Machine-learning estimates, not calculations

## orthorhombic Ag2O3(110)/orthorhombic V2MoO8(010)
surrogate r2SCAN+rVV10 results
work of separation: 1.49 J m-2

## cubic CoSi(100)/cubic Ti2C(111)
surrogate r2SCAN+rVV10 results
work of separation: 4.66 J m-2

## NiAs-type RhTe(10-10)/palmierite-type Ba3V2O8(0001)
surrogate r2SCAN+rVV10 results
remark: this method failed a lab check: work of separation
work of separation: 0.29 J m-2

## bcc Cr(100)/cubic Si(110)
surrogate r2SCAN+rVV10 results
remark: this method failed a lab check: work of separation
work of separation: 3.14 J m-2

## hexagonal SrPd5(10-10)/cubic ZrB12(110)
surrogate r2SCAN+rVV10 results
work of separation: 3.68 J m-2

## orthorhombic MgGeN2(010)/tetragonal SnO(001)
surrogate r2SCAN+rVV10 results
work of separation: 0.63 J m-2

## I-42d CuGaSe2(101) on Cmc21 BaMgF4(010)
surrogate r2SCAN+rVV10 results
work of separation: 0.26 J m-2

## cubic LuS(100)/grossite CaAl4O7(110)
surrogate r2SCAN+rVV10 results
remark: this method failed a lab check: work of separation
work of separation: 1.66 J m-2

## hexagonal ZnS(0001)A [4H polytype]/trigonal Pr2O3(0001)
surrogate r2SCAN+rVV10 results
work of separation: 1 J m-2

## trigonal MgI2(0001)/rosiaite-type PbSb2O6(10-11)
surrogate r2SCAN+rVV10 results
work of separation: 0.25 J m-2

## P63/mmc Na3As(10-10) on P-6m2 GaSe(0001)
surrogate r2SCAN+rVV10 results
work of separation: 0.25 J m-2

## tetragonal FePt(001)/hexagonal Ti2AlC(0001)
surrogate r2SCAN+rVV10 results
work of separation: 5.17 J m-2

## cubic ScPt3(111)/cubic MgAl2O4(111)
surrogate r2SCAN+rVV10 results
remark: this method failed a lab check: work of separation
work of separation: 2.85 J m-2

## hexagonal Ti5Si3(0001)/tetragonal Sn(101)
surrogate r2SCAN+rVV10 results
work of separation: 2.54 J m-2

## rhombohedral LaCuO3(01-12)/orthorhombic Ag2O3(010)
surrogate r2SCAN+rVV10 results
remark: this method failed a lab check: work of separation
work of separation: 2.47 J m-2

## orthorhombic BaB2Se6(001)/orthorhombic PtO2(010)
surrogate r2SCAN+rVV10 results
work of separation: 0.85 J m-2

## trigonal IrGe4(10-10)/orthorhombic YGe(010)
surrogate r2SCAN+rVV10 results
work of separation: 2.11 J m-2

## cubic TiN(100)/cubic OsSi(100)
surrogate r2SCAN+rVV10 results
remark: this method failed a lab check: work of separation
work of separation: 2.75 J m-2

## I4mm BaSrTi2O6(110) [perovskite (100)] on P21/c TaON(100)
surrogate r2SCAN+rVV10 results
work of separation: 0.91 J m-2

## NaCl-type ThGe(100)/orthorhombic Cu3Sn(021)
surrogate r2SCAN+rVV10 results
work of separation: 2.11 J m-2

## Pd(111)/Ni2Si(101) interface
surrogate r2SCAN+rVV10 results
remark: this method has passed no lab check, and failed one on pairs that react
work of separation: 4.24 J m-2

## hexagonal CuScO2(10-10)/hexagonal MoS2(0001)
surrogate r2SCAN+rVV10 results
work of separation: 0.37 J m-2

## hexagonal AuSn(10-11)/tetragonal Ba3In2O6(001)
surrogate r2SCAN+rVV10 results
remark: this method failed a lab check: work of separation
work of separation: 0.96 J m-2

## cubic Ca3SnO(100)/cubic Li2AgSb(110)
surrogate r2SCAN+rVV10 results
work of separation: 0.75 J m-2